| formula | space group | case | method | result |
|---|---|---|---|---|
| Ti2Ta7O9 | C2/c, No. 15 | - | ML-r2SCAN+U | G-modulus 136 GPa |
| CrIr2Zn2 | I4/mmm, No. 139 | (001) surface plane | ML-r2SCAN meta-GGA | surface energy per unit area 1.3 J m⁻² |